Neural-network predictions for possibly hypothetical materials (not simulated directly):

A neutral vacancy on the N sublattice in Sc₃Zr₂N₄ (scandium zirconium nitride) (C2/m) (N-rich) was studied in ML-r²SCAN, where its E_f equals 4.4 eV. A neutral vacancy on the C sublattice in Zr₃V₃SiPtC₄ (P6₃/mmc) (C-rich) was studied in ML-r²SCAN, where its E_f equals 1.4 eV.